Estimates for ideal, clean interfaces

V₃B₄(001) (Immm)/nickel disilicide (110) (Fm-3m) interface; ML-predicted r2SCAN+rVV10; work of separation W_sep 3.87 J/m²
copper aluminum disulfide (101) (I-42d)/ruthenium diphosphide (010) (Pnnm) interface; ML-predicted r2SCAN+rVV10; work of separation W_sep 0.99 J/m²
neodymium oxyselenide (01-11) (P-3m1)/calcium stannate (01-12) (R-3) interface; ML-predicted r2SCAN+rVV10; work of separation W_sep 1.28 J/m²
iron platinum (101) (P4/mmm)/MgPSe₃(0001) (R-3) interface; ML-predicted r2SCAN+rVV10 (remark: this method failed a lab check: work of separation); work of separation W_sep 1.1 J/m²
zinc tin phosphide (110) (I-42d)/cobalt(II) fluoride (100) (P4₂/mnm) interface; ML-predicted r2SCAN+rVV10; work of separation W_sep 0.62 J/m²
lead iodide (0001) (P6₃mc)/barium oxide (100) (Fm-3m) interface; ML-predicted r2SCAN+rVV10; work of separation W_sep 0.25 J/m²
Pm-3n V3Ge(110) on Cmcm YGe3(010); ML-predicted r2SCAN+rVV10; work of separation W_sep 4.66 J/m²
tungsten carbide (10-11) (P-6m2)/ZrW₂(100) (Fd-3m) interface; ML-predicted r2SCAN+rVV10; work of separation W_sep 4.98 J/m²
P-4m2 InGaP2(001) [zincblende (100)] on Fm-3m MgSe(100); ML-predicted r2SCAN+rVV10; work of separation W_sep 0.87 J/m²
yttrium(0001) in contact with magnesium fluoride (110) (rutile structure); ML-predicted r2SCAN+rVV10 (remark: this method failed a lab check: a work of adhesion's change between two substrates); work of separation W_sep 0.96 J/m²
P63/mmc WS2(0001) on I-42d CuInTe2(103); ML-predicted r2SCAN+rVV10; work of separation W_sep 0.19 J/m²
discandium carbide (0001) (P-3m1)/PtTe(0001) (R-3m) interface; ML-predicted r2SCAN+rVV10; work of separation W_sep 2.24 J/m²
molybdenum digermanide (001) (Pnma)/SrSn(111) (Cmcm) interface; ML-predicted r2SCAN+rVV10; work of separation W_sep 1.98 J/m²
Mg₂PN₃(100) (Cmc2₁)/As₂SO₆(001) (P2₁2₁2) interface; ML-predicted r2SCAN+rVV10; work of separation W_sep 0.64 J/m²
LuIr₂(100) (Fd-3m)/lithium chloride (100) (Fm-3m) interface; ML-predicted r2SCAN+rVV10 (remark: this method failed a lab check: work of separation); work of separation W_sep 0.61 J/m²
P63/mmc Ti(10-11) on P6/mmm ZrB2(11-20); ML-predicted r2SCAN+rVV10; work of separation W_sep 4.75 J/m²
TmMg(110) (Pm-3m)/beryllium fluoride (10-10) (P3₁21) interface; ML-predicted r2SCAN+rVV10 (remark: this method failed a lab check: work of separation); work of separation W_sep 1.2 J/m²
PdCoO₂(0001) (R-3m)/Ag₂BaSnSe₄(001) (I222) interface; ML-predicted r2SCAN+rVV10 (remark: this method failed a lab check: work of separation); work of separation W_sep 2.36 J/m²
SrGd₂O₄(001) (Pnma)/cadmium selenide (110) (F-43m) interface; ML-predicted r2SCAN+rVV10; work of separation W_sep 0.5 J/m²
CuAl(001) (C2/m)/Bi₂OS₂(001) (P4/nmm) interface; ML-predicted r2SCAN+rVV10 (remark: this method failed a lab check: work of separation); work of separation W_sep 0.98 J/m²
silicon nitride (10-10) (P31c)/zirconium triselenide (101) (P2₁/m) interface; ML-predicted r2SCAN+rVV10; work of separation W_sep 0.94 J/m²
Pt₃Si(10-1) (C2/m)/cadmium telluride (110) (F-43m) interface; ML-predicted r2SCAN+rVV10 (remark: this method failed a lab check: work of separation); work of separation W_sep 1.23 J/m²
gallium phosphate (0001) (P3₁21)/copper indium oxide (01-12) (R-3m) interface; ML-predicted r2SCAN+rVV10; work of separation W_sep 1.32 J/m²
RbHoSe₂(10-11) (R-3m)/MgAl₂C₂(10-11) (P-3m1) interface; ML-predicted r2SCAN+rVV10; work of separation W_sep 0.51 J/m²
Pm-3m TiIr3(110) on R-3m CuRhO2(10-14); ML-predicted r2SCAN+rVV10 (remark: this method failed a lab check: work of separation); work of separation W_sep 3.34 J/m²
Ti₂AlC(0001) (P6₃/mmc)/calcium sulfate (100) (Cmcm) interface; ML-predicted r2SCAN+rVV10 (remark: this method failed a lab check: work of separation); work of separation W_sep 1.08 J/m²
NbGa₃(001) (I4/mmm)/aluminum(100) (Fm-3m) interface; ML-predicted r2SCAN+rVV10; work of separation W_sep 2.79 J/m²
niobium-tin(110) (Pm-3n)/zirconia(110) (Fm-3m) interface; ML-predicted r2SCAN+rVV10 (remark: this method failed a lab check: work of separation); work of separation W_sep 2.47 J/m²
beryllium(0001) (P6₃/mmc)/nickel oxide (100) (Fm-3m) interface; ML-predicted r2SCAN+rVV10 (remark: this method failed a lab check: work of separation); work of separation W_sep 1.3 J/m²
VTc(111) (Pm-3m)/hafnium oxide (010) (Pbca) interface; ML-predicted r2SCAN+rVV10 (remark: this method failed a lab check: work of separation); work of separation W_sep 2.59 J/m²
P-4m2 InGaAs2(112) [zincblende (110)] on Pnma LaYO3(100); ML-predicted r2SCAN+rVV10; work of separation W_sep 1.25 J/m²
lanthanum(111) in contact with O-terminated PdCoO₂(0001) (delafossite structure); ML-predicted r2SCAN+rVV10 (remark: this method has passed no lab check, and failed one on pairs that react); work of separation W_sep 5.15 J/m²